Every entry in this file is a machine-learned estimate of what the listed functional would return, not a calculated or measured result. Some random noise has been added.

Within the ML-r2SCAN approximation, the segregation energy (energy change on moving the dopant from inside the semiconductor to its most stable interface site) for Pd at an interstitial site at the interface of Ir2Si on Si(111) (remark: an idealized interface) takes the value about -1.76 eV.
The predicted segregation energy (dopant energy at the best interface site minus that inside the semiconductor) for Be at a site normally held by Ge in the interfacial region of TaC/Ge(001) (remark: an idealized interface), using ML-r2SCAN, is -1.4 eV.
Within the ML-r2SCAN approximation, the solute segregation energy (energy with the dopant at its preferred interface site less that with it in the semiconductor) for one F atom in an interstitial position at the Ge(001) face beneath a layer of amorphous Sc0.9Si0.1O1.55 (remark: an idealized interface; a learned potential made the glass) takes the value -1.4 eV.
At the ML-r2SCAN level, the segregation energy (minimum dopant energy over interface sites minus its energy within the semiconductor) for the Cr3Ge (A15)/SiGe(001) heterointerface hosting S on a host lattice site (remark: an idealized interface) is -2.5 eV.
System: Al at a site normally held by Si at the interface between MoNi3 and Si(110) (remark: an idealized interface); functional: ML-r2SCAN; bulk-to-interface transfer energy (dopant energy at the best interface site minus that in the semiconductor): -1.09 eV.
The ML-r2SCAN value of the solute segregation energy (energy with the dopant at its preferred interface site less that with it in the semiconductor) for substitutional N at the junction of RhGa (relaxed from COD 1540930) and Si(001) (remark: an idealized interface) is about -2.8 eV.
The ML-r2SCAN value of the segregation energy (minimum dopant energy over interface sites minus its energy within the semiconductor) for interstitial Na placed at the NiSb-on-SiGe(001) interface (remark: an idealized interface) is -2.1 eV.
For substitutional Ga at the junction of TiGe2 and Ge(111) (remark: an idealized interface), ML-r2SCAN gives the segregation energy (energy change on moving the dopant from inside the semiconductor to its most stable interface site) as -0.2 eV.
Entry for one Li atom in an interstitial position placed at the alpha-FeSi2 (tetragonal)-on-SiGe(001) interface (remark: an idealized interface): ML-r2SCAN bulk-to-interface transfer energy (dopant energy at the best interface site minus that in the semiconductor) = about -0.5 eV.
Entry for the Ru interstitial at the interface that Si(001) forms with BaSi6 (remark: an idealized interface): ML-r2SCAN interface segregation energy = -1.1 eV.
If you need the dopant segregation energy for the amorphous Y2O3/Si(001) heterointerface hosting the Fe_i defect (remark: an idealized interface; a learned potential made the glass), ML-r2SCAN gives about 0.4 eV.
Evaluating the segregation energy for interstitial Na located at the Ge(111)/Nb3Ge (A15) boundary (remark: an idealized interface) with ML-r2SCAN gives about -0.9 eV.
Based on ML-r2SCAN, the interface segregation energy for substitutional Ga on the Ge site at the buried interface of amorphous HfO2-covered Ge(001) (remark: an idealized interface; a learned potential made the glass) is estimated at 0.11 eV.
Within ML-r2SCAN, the bulk-to-interface transfer energy (dopant energy at the best interface site minus that in the semiconductor) for an extra N atom between lattice sites at an interface site in the LaSi2/SiGe(001) stack (remark: an idealized interface) comes to -2.4 eV.
